Neural-network predictions for known or invented materials.

ML-r2SCAN predicts that the calcium vanadium iron nitride CaV8Fe7N8 (space group R3, rhombohedral) has a bulk modulus of 192 GPa.
ML-r2SCAN predicts that the zirconium tantalum carbide ZrTa2C3 (space group Immm, orthorhombic) has a bulk modulus of 300 GPa.
ML-r2SCAN+rVV10 gives PAuSeSO (space group Cmm2, orthorhombic) a bulk modulus of 17 GPa.
ML-r2SCAN predicts that intermetallic YbPdIn4 (space group Cmcm, orthorhombic) has a bulk modulus of 66 GPa.